Surrogate-model predictions

Crystal  Method  Remark  Ideal work of separation (W_sep) [J/m²]
rutile-type IrO2(110) on a hexagonal Ru(10-11) substrate  surrogate r²SCAN+rVV10  -  3.2
face-centered cubic Pt(110) on a cubic YSb(100) substrate  surrogate r²SCAN+rVV10  -  3.04
Cmcm SrSn(001) on Pmc21 ScAlN2(100) [wurtzite (11-20)]  surrogate r²SCAN+rVV10  this method failed a lab check: work of separation  1.03
hexagonal MoN(10-10) on a cubic CdSe(100) substrate  surrogate r²SCAN+rVV10  this method failed a lab check: work of separation  1.25
hexagonal Sc5Si3(0001) on a trigonal AgScSe2(0001) substrate  surrogate r²SCAN+rVV10  this method failed a lab check: work of separation  2.55
orthorhombic PtGe2(101) on an orthorhombic ZrPtGe(001) substrate  surrogate r²SCAN+rVV10  -  2.42
face-centered cubic Al(111) on a monoclinic Pt6Si5(001) substrate  surrogate r²SCAN+rVV10  -  2.97
Cmcm CaTi2O4(010) on Pm-3m LaPb3(111)  surrogate r²SCAN+rVV10  -  1.44
Pm-3m Cu3Au(111) on P6422 TaSi2(0001)  surrogate r²SCAN+rVV10  -  3.45
body-centered cubic Nb(110) on a tetragonal InGaSb2(100) [zincblende (110)] substrate  surrogate r²SCAN+rVV10  this method failed a lab check: work of separation  2.4
tetragonal TiAlN2(001) [rock salt (100)] on an orthorhombic AlO2H(100) substrate  surrogate r²SCAN+rVV10  this method failed a lab check: work of separation  1.21
tetragonal Nb3B2(100) on a tetragonal Fe2B(101) substrate  surrogate r²SCAN+rVV10  -  4.41